1. Re (10-10)/single-layer MoS2: ML-r2SCAN+rVV10 energy per unit area to separate the interface into unrelaxed slabs 1.85 J m-2
2. monolayer HfSe2 on Ir(100): ML-r2SCAN+rVV10 energy per unit area to separate the interface into unrelaxed slabs 1.54 J m-2
3. monolayer BiOBr on graphite: ML-r2SCAN+rVV10 energy per unit area to separate the interface into unrelaxed slabs 0.26 J m-2
4. Cd (10-10)/single-layer BiOBr: ML-r2SCAN+rVV10 energy per unit area to separate the interface into unrelaxed slabs 0.28 J m-2
5. monolayer α-In2Se3 (octahedral In down) on HfTe2: ML-r2SCAN+rVV10 energy per unit area to separate the interface into unrelaxed slabs 0.29 J m-2
6. NbSe2/single-layer SnS2: ML-r2SCAN+rVV10 energy per unit area to separate the interface into unrelaxed slabs 0.24 J m-2
7. Ru (0001)/single-layer SnS: ML-r2SCAN+rVV10 energy per unit area to separate the interface into unrelaxed slabs 2.34 J m-2
8. monolayer ZrS3 on Au(110): ML-r2SCAN+rVV10 energy per unit area to separate the interface into unrelaxed slabs 0.71 J m-2
9. TaC (100)/single-layer PtS2: ML-r2SCAN+rVV10 energy per unit area to separate the interface into unrelaxed slabs 1.27 J m-2
10. Mo (110)/single-layer HfSe2: ML-r2SCAN+rVV10 energy per unit area to separate the interface into unrelaxed slabs 1.57 J m-2
11. As (0001)/single-layer TiS3: ML-r2SCAN+rVV10 energy per unit area to separate the interface into unrelaxed slabs 0.32 J m-2
12. Au (111)/single-layer SnS2: ML-r2SCAN+rVV10 energy per unit area to separate the interface into unrelaxed slabs 0.62 J m-2